Surrogate-model predictions

We ran estimated HSE06 on I on Te's site next to Si on Cd's site in zinc-blende CdTe [F-43m] and found that its association energy (Fermi level in the middle of the gap, energy cost of separating the pair) is -0.64 eV. When the nitrogen-aluminum pair (Nᵢ–Al_Si) in quartz (SiO₂) [P3₂21, #154] is calculated with ML-HSE06, the association energy (Al_Si⁻ + Nᵢ⁻ → (Al_Si–Nᵢ)²⁻, energy cost of separating the pair) is -1.11 eV. We ran ML-predicted HSE06 on the yttrium-hafnium pair (Y_Mg–Hf_Mg) in periclase (MgO) and found that its association energy (Fermi level at the valence band maximum, energy cost of separating the pair) is -0.86 eV. We ran ML-predicted HSE06 on the silicon-scandium pair (Si_Hf–Sc_Hf) in ferroelectric orthorhombic HfO₂ (remark: shallow levels aren't counted) and found that its trap depth E_c − E_t (−/2−) is 0.98 eV. We ran ML-HSE06 on Ga on Si's site next to Te on Si's site in 4H-SiC [P63mc] and found that its association energy (Ga_Si⁻ + Te_Si⁺ → (Ga_Si–Te_Si)⁰, energy cost of separating the pair) is 0.51 eV. We ran ML-predicted r2SCAN on titanium hopping between interstitial positions in wurtzite GaN [P6₃mc, #186] (q = +4) and found that its migration barrier is 1.76 eV. We ran ML-estimated r2SCAN on potassium hopping between interstitial positions in tetragonal SnO [P4/nmm, #129] (q = +1) and found that its migration barrier is 0.58 eV. We ran surrogate r2SCAN on fluorine hopping between interstitial positions in tetragonal TiSrO₃ [I4/mcm, #140] (q = -1) and found that its migration barrier is 1.2 eV. When chromium hopping between interstitial positions in tetragonal ZrO₂ [P4₂/nmc, #137] (q = +3) is calculated with ML-r2SCAN, the migration barrier is 2.4 eV. We ran ML-predicted HSE06 on the oxygen-calcium pair (Oᵢ–Ca_Si) in β-Si₃N₄ (remark: shallow levels aren't counted) and found that its trap level E_t − E_v (0/−) is 1.49 eV. We ran ML-predicted r2SCAN on Re migration by the interstitial mechanism in InP [F-43m] (zinc-blende, charge 0) and found that its migration barrier is 0.96 eV. When the oxygen-silicon pair (Oᵢ–Si_O) in wurtzite BeO is calculated with ML-HSE06, the association energy (neutral pair from neutral constituents, energy cost of separating the pair) is 3.94 eV.